Values estimated by a neural network for real and hypothetical materials (not simulated directly):

Q: What does ML-DFT (PBEsol) give for the (0001) surface plane of Mo2VPt2 (R-3m)?
A: The work function is 4.90 eV.

Q: What does ML-r2SCAN meta-GGA give for Pt3Ru4Pd5Ir2Hf6 (R3m)?
A: The intrinsic resistivity at 300 K is 35.8 μΩ·cm.